Surrogate-model predictions

{"compound": "ZnO", "system": "mobile interstitial P with charge -1, wurtzite", "method": "ML-HSE06", "kinetic barrier to long-range diffusion [eV]": 1.19}
{"compound": "alpha-Al2O3", "space_group": "R-3c", "system": "Li on Al's site next to O on Al's site", "method": "estimated HSE06", "binding energy (positive if they attract) (Li_Al(-1) + O_Al(+1) → Li_Al–O_Al(0)) [eV]": 2.11}
{"compound": "HfZrO4", "space_group": "Pc", "system": "nearest-neighbor pair of Y substituting for Zr and Sc at a Hf site, an ordered alloy", "method": "estimated HSE06", "equilibrium binding energy at mid-gap [eV]": -0.14}
{"compound": "InGaZnO4", "space_group": "P2/m", "system": "Br_O-Se_O pair, an ordered alloy", "method": "ML-HSE06", "remark": "shallow levels aren't counted", "ε(+3/+2) above the valence band maximum [eV]": 0.59}
{"compound": "polar orthorhombic HfO2", "space_group": "Pca21", "system": "one Al atom in place of a host Hf atom with a single Mn interstitial as its nearest neighbour", "method": "ML-predicted HSE06", "remark": "shallow levels aren't counted", "energy of the 0/-1 transition above the valence band top [eV]": 4.07}
{"compound": "w-AlN", "system": "Al_N-V_Al pair", "method": "estimated HSE06", "pair binding energy at total charge -1 [eV]": 5.88}
{"compound": "anatase TiO2", "system": "complex of Si substituting for O and a Sn_Ti substitution", "method": "ML-estimated HSE06", "remark": "shallow levels aren't counted", "+2/0 charge-state transition energy above the VBM [eV]": 2.96}
{"compound": "wurtzite GaN", "system": "I on N's site next to interstitial Cu", "method": "ML-estimated HSE06", "binding energy (positive if they attract) (Fermi level at the valence band's top) [eV]": -1.28}
{"compound": "bixbyite In2O3", "space_group": "Ia-3", "system": "Ga on In's site next to P on In's site", "method": "ML-HSE06", "fixed-charge binding energy (q = +2) [eV]": 0.29}
{"compound": "monoclinic ZrO2", "space_group": "P21/c", "system": "Li occupying one Zr site immediately neighbouring the Mg-on-Zr substitution", "method": "ML-HSE06", "remark": "shallow levels aren't counted", "transition level above valence band (-3/-5) [eV]": 2.37}
{"compound": "diamond cubic Si", "system": "Ag_Si-Ni_i complex", "method": "surrogate HSE06", "binding energy of the complex formed via Ag_Si(+1) + Ni_i(0) → Ag_Si–Ni_i(+1) [eV]": 0.84}
{"compound": "rutile GeO2", "system": "As on O's site next to Ti on Ge's site", "method": "surrogate HSE06", "remark": "shallow levels aren't counted", "(+5/+3) level measured from the valence band maximum [eV]": 0.86}
{"compound": "3C-SiC", "system": "vacant Si site next to a Cr atom at an interstitial site", "method": "surrogate HSE06", "remark": "shallow levels aren't counted", "transition level for +1/0 relative to the VBM [eV]": 1.2}
{"compound": "alpha-quartz SiO2", "space_group": "P3221", "system": "nearest-neighbor pair of interstitial oxygen and magnesium substituting for silicon", "method": "ML-estimated HSE06", "binding energy (positive if they attract) (Mg_Si(+1) + O_i(0) → Mg_Si–O_i(+1)) [eV]": 2.7}
{"compound": "rhombohedral LaAlO3", "system": "complex of K in place of one Al atom and a Na atom occupying a La site", "method": "ML-estimated HSE06", "binding energy (positive if they attract) (K_Al(+1) + Na_La(-2) → K_Al–Na_La(-1)) [eV]": 1.53}
{"compound": "beta-Si3N4", "system": "substitutional Al on the Si site paired with an interstitial Fe atom at nearest-neighbour distance", "method": "ML-predicted HSE06", "defect-pair binding energy for Al_Si(0) + Fe_i(+1) → Al_Si–Fe_i(+1) [eV]": 1.48}